Calculated results with some random noise added

According to approximate HSE, In on Ga's site next to interstitial N in wurtzite GaN [P63mc] has an E_bind (In_Ga× + Nᵢ•• -> (In_Ga–Nᵢ)••, positive = bound) of 0.13 eV.
According to approximate HSE, interstitial H diffusion in corundum aluminium oxide (-1 charge state) has an E_mig for 3D diffusion of 1.55 eV.
According to approximate HSE, the Al–Ta complex (Al_Hf–Ta_Hf) in polar orthorhombic hafnium dioxide [Pca2₁] (remark: some electrons of Al_Hf–Ta_Hf(-5) may be the host's own; Al_Hf–Ta_Hf(-5) may not be converged; some electrons of Al_Hf–Ta_Hf(-6) may be the host's own; Al_Hf–Ta_Hf(-6) may not be converged) has a transition level ε(-6/-5) measured from the VBM of 5.73 eV.
According to approximate r²SCAN, vacancy-mediated Mg diffusion on the Ga sublattice in zinc blende gallium(III) arsenide (-4 charge state) (remark: The guest and the vacancy have formal charges of one sign, so they may repel, and be kept together only by the definition; In r2SCAN a form with the empty site further from the guest, or the host further rearranged, lies up to 0.2 eV below the lowest compact form; The r2SCAN search in 216 sites also met a path whose top is at only about 1.8 eV) has an E_mig for 3D diffusion of 2.04 eV.
At the approximate HSE level, the F–F complex (F_C–Fᵢ) in 4H-carborundum [P6₃mc] shows a transition level ε(0/+1) measured from the VBM of 2.97 eV.
At the approximate HSE level, Ca on Ga's site next to interstitial H in β-Ga2O3 [C2/m] shows an E_bind (neutral defects, positive = bound) of 4.2 eV.
At the approximate HSE level, the Si–vacancy complex (Si_Al–v_As) in B3 aluminium arsenide (remark: Si_Al–v_As can rearrange into a lower defect) shows a transition level ε(0/+2) measured from the VBM of 1.29 eV.
At the approximate HSE level, the N–P complex (N_O–P_Si) in zircon-type hafnium orthosilicate shows an E_bind (N_O′ + P_Si• -> (N_O–P_Si)×, positive = bound) of 1.56 eV.
According to approximate HSE, the Nb–vacancy complex (Nb_Mo–v_Mo) in molybdenite (molybdenum(IV) sulfide) [P6₃/mmc] has an E_bind (Nb_Mo′ + v_Mo× + h⁺ -> (Nb_Mo–v_Mo)×, positive = bound) of 0.89 eV.
According to approximate HSE, the Ga–In complex (Ga_Si–In_Si) in diamond cubic elemental silicon [Fd3̄m] has an E_bind (Fermi level in the middle of the gap, positive = bound) of 0.02 eV.
According to approximate HSE, the La–H complex (La_Sr–Hᵢ) in tetragonal strontium titanium oxide (remark: sensitive to the host's soft mode; the perfect host can distort, which the reference lacks) has an E_bind (La_Sr• + Hᵢ• -> (La_Sr–Hᵢ)••, positive = bound) of -0.21 eV.
According to approximate HSE, Mg on Ti's site next to N on O's site in anatase TiO2 [I41/amd] has a transition level ε(-3/0) measured from the VBM of 2.39 eV.